Within ML-r2SCAN, an amorphous SiO$_{2}$/HfO$_{2}$ stack with an oxide layer whose cations are 75% scandium and 25% lead (remark: a learned potential made the glass; this method failed a lab check; the HfO2 is largely crystalline) is found to have a ΔV$_{th}$ of -0.342 V.
Within ML-r2SCAN, Ni$_{2}$Pd$_{3}$Al$_{8}$ in Cmmm is found to have a bare plasma frequency ω$_{pl}$ of 6.17 eV.
the ZrO$_{2}$–AlTc interface, with 7 O/nm² at the interface was studied in ML-r2SCAN (remark: a learned potential made the glass; this method failed a lab check), where its Φ$_{m}$,eff equals 4.10 eV.
Within ML-r2SCAN+rVV10, the Cs$_{3}$BaH$_{5}$(001) surface in P2$_{1}$ is found to have an ionization potential (IP) of 3.43 eV.
Within ML-r2SCAN, Cu$_{11}$B$_{3}$Se$_{5}$S$_{7}$ in Cmm2 is found to have a modulus of rigidity of 36.2 GPa.
Lu$_{2}$Sc$_{2}$Al$_{2}$SnO$_{11}$ in P2/c was studied in ML-GW (G0W0@r2SCAN), where its predicted electronic band gap equals 6.63 eV.
Within ML-r2SCAN+D3, amorphous As43Ge19Se26Te12 (remark: a learned potential made the glass) is found to have an E$_{form}$ of 0.02 eV atom⁻¹.
Within ML-r2SCAN+D4, the (0001) surface of Ti2PTe2 in R-3m is found to have a surface energy γ of 0.14 J/m^2.
Er$_{2}$RhSi$_{2}$B in P$\bar{6}$m2 was studied in ML-r2SCAN+rVV10 (remark: 4f levels left out), where its predicted electronic band gap equals 0.00 eV.
Within ML-HSE06, Na$_{2}$CrZr$_{2}$S$_{6}$ in R$\bar{3}$m is found to have a predicted electronic band gap of 0.00 eV.
Within ML-r2SCAN, a dilute Ga dopant in tin in Fm$\bar{3}$m is found to have a heat of solution ΔH$_{sol}$ from the pure element of 0.36 eV.
The (11-23) surface of LiPdH3 in R-3c was studied in ML-r2SCAN, where its work function equals 4.31 eV.
Within ML-r2SCAN+rVV10, the (0001) surface of RbErS2 in R-3m (from the bulk band edges) (remark: 4f levels left out) is found to have an ionization potential (IP) of 1.84 eV.
Cu2Ge4Se6S3 in Cmc21 was studied in ML-r2SCAN+rVV10, where its bulk modulus K equals 36.0 GPa.
Within ML-r2SCAN, the ZrO$_{2}$–Ba$_{3}$Lu interface, with 7 O/nm² at the interface (remark: a learned potential made the glass) is found to have an unrelaxed W$_{sep}$ of 3.42 J/m^2.
Within ML-r2SCAN, the RbAu$_{3}$Al$_{4}$(112) surface in P4/mmm is found to have a work function of 3.62 eV.